Estimates for ideal, clean interfaces

[ML-estimated r2SCAN+rVV10] Li-ended LiAlO2(101)/Cu3Au(111) interface (remark: this method failed a lab check: a work of adhesion's change between two substrates): reversible work per unit area to separate the interface into two free surfaces = 0.64 J/m²
[ML-estimated r2SCAN+rVV10] tetragonal Pt2Si(101) deposited on rhombohedral RbHoO2(0001) (remark: this method failed a lab check: work of separation): work per unit area to separate the interface into two free surfaces = 0.54 J/m²
[ML-estimated r2SCAN+rVV10] TaN(10-10) [P-62m] deposited on orthorhombic Ca3Ti2O7(110) (remark: this method failed a lab check: work of separation): work per unit area to separate the interface into two free surfaces = 2.36 J/m²
[ML-estimated r2SCAN+rVV10] orthorhombic PtSi(011) deposited on hexagonal CaIn2P2(0001) (remark: this method failed a lab check: work of separation): work per unit area to separate the interface into two free surfaces = 2.02 J/m²
[ML-estimated r2SCAN+rVV10] orthorhombic Ga(001) deposited on cubic AlSb(111)B (remark: this method failed a lab check: work of separation): work per unit area to separate the interface into two free surfaces = 1.31 J/m²
[ML-estimated r2SCAN+rVV10] hexagonal GdInO3(11-20) deposited on monoclinic Sr2B2O5(100): work per unit area to separate the interface into two free surfaces = 0.85 J/m²
[ML-estimated r2SCAN+rVV10] Fm-3m Rh(111) on R-3m Sb2Te3(0001) (remark: this method failed a lab check: work of separation): work per unit area to separate the interface into two free surfaces = 1.9 J/m²
[ML-estimated r2SCAN+rVV10] trigonal La2O3(0001) deposited on orthorhombic SrIn2O4(100): work per unit area to separate the interface into two free surfaces = 1.56 J/m²
[ML-estimated r2SCAN+rVV10] cubic LaRh2(110) deposited on cubic Cu3NbSe4(100) (remark: this method failed a lab check: work of separation): work per unit area to separate the interface into two free surfaces = 1.79 J/m²
[ML-estimated r2SCAN+rVV10] orthorhombic RuB2(001) deposited on orthorhombic P(010) (remark: this method failed a lab check: work of separation): work per unit area to separate the interface into two free surfaces = 2.85 J/m²
[ML-estimated r2SCAN+rVV10] orthorhombic CdP2(110) deposited on tetragonal CuGaS2(101): work per unit area to separate the interface into two free surfaces = 1.06 J/m²
[ML-estimated r2SCAN+rVV10] cubic NiMnSb(100) deposited on tetragonal LaCuOSe(102) (remark: this method failed a lab check: work of separation): work per unit area to separate the interface into two free surfaces = 1.68 J/m²
[ML-estimated r2SCAN+rVV10] monoclinic Pd7Se2(001) deposited on hexagonal InN(10-10) (remark: this method failed a lab check: work of separation): work per unit area to separate the interface into two free surfaces = 1.98 J/m²
[ML-estimated r2SCAN+rVV10] cubic DyH2(110) deposited on trigonal GeO2(10-11) (remark: this method failed a lab check: work of separation): work per unit area to separate the interface into two free surfaces = 2.55 J/m²
[ML-estimated r2SCAN+rVV10] tetragonal Cu2ZnSnS4(100) deposited on cubic MgO(100): work per unit area to separate the interface into two free surfaces = 0.23 J/m²
[ML-estimated r2SCAN+rVV10] orthorhombic IrSi(010) deposited on cubic Ir(111): work per unit area to separate the interface into two free surfaces = 4.31 J/m²
[ML-estimated r2SCAN+rVV10] Pm-3m ZrRh3(110) on Fm-3m Co(111): work per unit area to separate the interface into two free surfaces = 3.87 J/m²
[ML-estimated r2SCAN+rVV10] P63mc InN(11-20) on F-43m CdS(110): work per unit area to separate the interface into two free surfaces = 0.95 J/m²
[ML-estimated r2SCAN+rVV10] tetragonal TaMoN(001) deposited on tetragonal Cs2HgO2(101) (remark: this method failed a lab check: work of separation): work per unit area to separate the interface into two free surfaces = 0.71 J/m²
[ML-estimated r2SCAN+rVV10] P63/mmc Nb2AlC(0001) on I4/mmm K2HgO2(001) (remark: this method failed a lab check: work of separation): work per unit area to separate the interface into two free surfaces = 0.63 J/m²
[ML-estimated r2SCAN+rVV10] cubic Si(100) deposited on GaSe(0001) [P6_3/mmc]: work per unit area to separate the interface into two free surfaces = 0.28 J/m²
[ML-estimated r2SCAN+rVV10] Fm-3m PtIn2(111) on Pm-3m LaMg(110): work per unit area to separate the interface into two free surfaces = 2.13 J/m²
[ML-estimated r2SCAN+rVV10] P42/mnm RuO2(100) on Pnma Cr3C(010): work per unit area to separate the interface into two free surfaces = 5.99 J/m²
[ML-estimated r2SCAN+rVV10] tetragonal Mo2N(101) deposited on orthorhombic Ni2Ge(001): work per unit area to separate the interface into two free surfaces = 4.98 J/m²